Estimates from a network trained on simulations:

Q: What does ML-r2SCAN+rVV10 give for C5H10ClN3O (P-1)?
A: The CBM effective mass is 6 m_0.

Q: What does ML-r2SCAN, over all directions give for SrMgNd2Ga2O8 (P2_1)?
A: The CBM effective mass is 0.5 m_0.

Task: estimate the ML-r2SCAN result for SrY2PbO6 (P21/c).
Answer: CBM effective mass 0.7 m_0

Q: What does ML-r2SCAN+rVV10 give for TlAlSiO4 (P2_1/c)?
A: The CBM effective mass is 0.8 m_0.